Approximate values from a learned model for real and hypothetical materials

Compound & Method & Remark & Estimated E$_g$ (Tauc) [eV] \\
\hline
amorphous Ge59Sb21Se20 & ML-r2SCAN with HSE06's shift & a learned potential made the glass; this method failed a lab check & 0.3 \\